Estimates for ideal, clean interfaces

crystal & functional & remark & work of separation [J/m²] \\
\hline
Pt3Ge(112) covered by YB2(11-20) & estimated r²SCAN+rVV10 & - & 4.59 \\
P63/mmc Ti3AlC2(0001) on P63/mcm Nb5N6(0001) & estimated r²SCAN+rVV10 & - & 2.15 \\
MgTe2(100) covered by K2SnCl6(100) & estimated r²SCAN+rVV10 & - & 0.3 \\
P42/mnm FeGa3(101) on F-43m YNiBi(110) & estimated r²SCAN+rVV10 & - & 2.27 \\
LaGaO3(100) covered by Ti2AlC(0001) & estimated r²SCAN+rVV10 & this method failed a lab check: work of separation & 3.4 \\
ZnGa2Te4(001) covered by LaPd3(100) & estimated r²SCAN+rVV10 & this method failed a lab check: work of separation & 1.99 \\
I4/mcm CuAl2(211) on Pm-3m YMg(100) & estimated r²SCAN+rVV10 & - & 2.72 \\
Pd(111) deposited on K-terminated KMgF3(001) & estimated r²SCAN+rVV10 & this method failed a lab check: a work of adhesion's change between two substrates & 0.38 \\